ML-r2SCAN predicts that the scandium boride Sc2B3 in Cmcm, no. 63 has a predicted E_gap of 0.0 eV. an ML model of a dielectric-dependent hybrid+SOC gives the Ba0.5Sr0.5Zr0.5Ti0.5O3/SrTiO3 interface grown on Ba0.5Ca0.5HfO3(001) (remark: this method failed a lab check) a valence band offset (Ba0.5Sr0.5Zr0.5Ti0.5O3 relative to SrTiO3) of -0.5 eV. ML-r2SCAN predicts that indium tin magnesium oxide glass (Sn/(In+Sn+Mg) = 0.38, Mg/(In+Sn+Mg) = 0.11) (remark: a learned potential made the glass) has a static k value of 15. ML-r2SCAN predicts that Cu10GePt in Fd-3m, no. 227 has a formation energy from the elements of 0.0 eV per atom.